Rough figures, taken from calculations and perturbed at random.

Result for vacancy-assisted diffusion of substitutional manganese on aluminum sites in Al (Fm-3m, fcc), approximate r2SCAN level, 3D migration barrier: 1.12 eV.
For Se in Ti at 900 K, approximate r2SCAN gives the ΔG_seg at grain boundaries as about -0.8 eV.
This section concerns vacancy-assisted diffusion of substitutional gallium on titanium sites in TiO₂ (I4₁/amd, anatase, q=-5) (remark: The guest and the vacancy have formal charges of one sign, so they may repel, and be kept together only by the definition), whose upper limit of the migration energy within the (1 0 -1) plane in approximate r2SCAN is 1.7 eV.
Entry for X₁-La₂SiO₅(010)/paraelectric BaAl₂O₄(0001): approximate r2SCAN+rVV10 with HSE06 band edges valence-band offset (La₂SiO₅ minus BaAl₂O₄) = about 0.7 eV.
According to approximate r2SCAN, the impurity segregation energy (interface minus bulk Si₀.₂₅Ge₀.₇₅) for In substituting for Ge or Si at the interface of Ge grown on Si₀.₂₅Ge₀.₇₅(001) (0.79×10¹⁴ cm⁻²) (remark: the alloy is an ordered stand-in) equals about -0.05 eV.
Applied to P6322 BaAl2O4(0001) on Pmc21 AlGaN2(010) [wurtzite (10-10)], approximate r2SCAN+rVV10 with HSE06 band edges gives the valence-band offset (BaAl₂O₄ minus AlGaN₂) as about -1.1 eV.
The entry for Li migration by the interstitial mechanism in ZnO (P63mc, wurtzite, charge +1) records the approximate r2SCAN 3D migration energy Em (upper bound) as 0.72 eV.
Density functional theory with approximate r2SCAN puts the 3D migration barrier for platinum diffusing interstitially in ZnTe (F-43m, zinc-blende, q=0) at about 0.37 eV.
According to approximate HSE06, the pairing energy (> 0 is attractive) for vanadium_Si¹⁻ + Va_Si³⁻ ⇌ (vanadium_Si–Va_Si)⁴⁻ for vanadium (V, which isn't a vacancy) on Si's site next to a vacancy of Si in 4H-SiC (P63mc) (remark: vanadium_Si–v_Si(-4) may not be converged; vanadium_Si–v_Si can rearrange into a lower defect; v_Si can rearrange into a lower defect) equals 0.41 eV.
In this work, the conduction-band offset (Ge minus Si₀.₃₁₂₅Ge₀.₅₉₃₇₅Sn₀.₀₉₃₇₅) for the interface of Si₀.₃₁₂₅Ge₀.₅₉₃₇₅Sn₀.₀₉₃₇₅ with Ge, pseudomorphic on Ge(001) at the approximate HSE06 + spin-orbit coupling level is about 0.01 eV.
The Ec − ε(1-/2-) for B on Mg's site next to Li on Mg's site in MgO (Fm-3m) (remark: at or just beyond a band edge in HSE06), according to approximate PBE0, is 0.1 eV.
Result for Na migration by the interstitial mechanism in Si3N4 (P63/m, β-phase, charge +1), approximate r2SCAN level, barrier to migration in the [0 0 1] direction: about 0.19 eV.
Applied to hexagonal AgCoO₂(0001)/rhombohedral CaPtF₆(01-12), approximate r2SCAN+rVV10 gives the ideal work of separation as 0.85 J/m².
The approximate HSE06 value of the 3D migration barrier for boron diffusing interstitially in ordered Si₀.₅Ge₀.₅ (F-43m, ordered zinc-blende, q=+1) is 0.5 eV.
Question: For Pm-3m NdZn(100) on I4mm Pb2ZrTiO6(110) [perovskite (100)] (remark: this method failed a lab check: a barrier's change between two metals on one substrate; 4f levels left out), what is the hole barrier height in approximate r2SCAN+rVV10 with HSE06 band edges? Answer: about 3.64 eV.
For the 3D migration barrier for vacancy-assisted diffusion of substitutional antimony on arsenic sites in AlAs (F-43m, zinc-blende, q=-1), the approximate r2SCAN value is about 2.7 eV.
Question: For crystalline Mo₃ZrN₄ in contact with a-HfO₂, interfacial oxygen 4.5 nm⁻² (remark: a learned potential made the glass), what is the work of adhesion Wad for rigid separation in approximate r2SCAN? Answer: about 3.50 J/m².
